Surrogate-model predictions

{"formula": "rhodium(110) [Fm3̄m] on a BaNb₄O₆(001) [P4/mmm] substrate", "xc": "estimated r2SCAN+rVV10", "separation work [J m⁻²]": 2.14}